Provenance: each value below was estimated by a machine-learned model emulating the named method, and none was calculated or measured. Some random noise has been added.

For W(110) on S-terminated 211 MAX-structured Ti2SC(0001) with Mn at an areal density of 10.2 nm^-2 trapped beneath the film (remark: this method has passed no lab check, and failed one on pairs that react), we find the estimated r2SCAN+rVV10 interfacial work of separation to be 3.3 J/m².
The estimated r2SCAN+rVV10 data give the work of separation (relaxed separated slabs minus the joined interface, per unit area, with the impurity on its preferred side) for Ni(111) on monoclinic tungsten trioxide-structured WO3(010) with 2/3 ML of S between them (remark: this method failed a lab check: a work of adhesion's change between two substrates) as about 0.32 J/m².
According to estimated r²SCAN, the relaxed interfacial work of separation for Rh(111) bonded to rock salt-structured LiF(001) with an amount of O equivalent to 1/3 ML in between (remark: not checked against measurements) equals 0.4 J/m².
Checked the estimated r2SCAN+rVV10 relaxed separation work for the Os(0001)/fluorite-structured PbF2(110) junction incorporating Cl at 5.1 atoms per nm² (remark: this method failed a lab check: a work of adhesion's change between two substrates) and got about 0.3 J/m².
As for W(110) in contact with andalusite-structured Al2SiO5(001) across an interface containing 8.2e14 O atoms per square centimetre (remark: this method failed a lab check: a work of adhesion's change between two substrates), the relaxed separation work with estimated r2SCAN+rVV10 comes out at 1.17 J/m².
The estimated r²SCAN data give the interfacial work of separation for bixbyite-structured Sc2O3(110) covered first with O at 0.56 monolayer coverage and then with Mo(110) (remark: not checked against measurements) as 0.9 J/m².
Here the relaxed work of adhesion for ZrO2(-111) (baddeleyite type) covered first with C at an areal density of 9.0 nm^-2 and then with Tl(0001) (remark: this method failed a lab check: a work of adhesion's change between two substrates) is given by estimated r2SCAN+rVV10 as 0.7 J/m².
The estimated r2SCAN+rVV10 result for the work of adhesion (energy per area to part the interface into relaxed surfaces, leaving the impurity where the energy is lower) of the Rh(001)/In2O3(110) (bixbyite type) junction incorporating P at an areal density of 11.7 nm^-2 (remark: this method failed a lab check: a work of adhesion's change between two substrates) is 1.4 J/m².
The estimated r2SCAN+rVV10 result for the relaxed interfacial work of separation of wolframite-structured MgWO4(010) coated with Co(0001), with F at a dose of 8.7e14 cm^-2 at the boundary (remark: this method failed a lab check: a work of adhesion's change between two substrates) is 0.5 J/m².
Question: For Ir(111) bonded to wurtzite-structured ZnO(10-10) with Cl at a dose of 6.0e14 cm^-2 in between (remark: this method failed a lab check: a work of adhesion's change between two substrates), what is the relaxed adhesion energy (work per area to split the interface, minimized over which surface keeps the impurity) in estimated r2SCAN+rVV10? Answer: 0.4 J/m².
The entry for the Cu(111)-on-Nb-terminated aluminium diboride-structured NbB2(0001) interface carrying a sheet density of 1.3e15 O atoms per cm² (remark: not checked against measurements) records the estimated r²SCAN interfacial work of separation (both surfaces relaxed, impurity retained by the one that binds it more strongly) as about 0.8 J/m².
Entry for the Rh(001)/spinel-structured ZnGa2O4(001) interface after the addition of 8.7 atoms/nm² of N (remark: this method failed a lab check: a work of adhesion's change between two substrates): estimated r2SCAN+rVV10 relaxed interfacial work of separation = 0.69 J/m².
Using estimated r2SCAN+rVV10, we find that the relaxed work of separation (impurity left on the energetically preferred surface) for an interface holding 9.6 atoms of O per square nanometre between TiAl(101) and HfO2(210) (polar orthorhombic hafnia type) (remark: this method failed a lab check: a work of adhesion's change between two substrates) is about 1.2 J/m².
This section concerns a layer of CoAl(110) on a substrate of TiO2(101) (rutile type) with Mg at a coverage of 0.33 ML sandwiched between them (remark: this method failed a lab check: a work of adhesion's change between two substrates), whose interfacial work of separation (both surfaces relaxed, impurity retained by the one that binds it more strongly) in estimated r2SCAN+rVV10 is about 2.12 J/m².
